Learned estimates of DFT results for possibly hypothetical materials (not calculations)

Calculations on Ba5Ta5O17 in Pnnm with ML-r2SCAN meta-GGA yield an atomization energy per atom with SOC of 6.86 eV/atom. With ML-r²SCAN+rVV10, we obtain for Rb6Sc2SnAs4Pb7 in C2/c an atomization energy per atom with SOC of 2.76 eV/atom.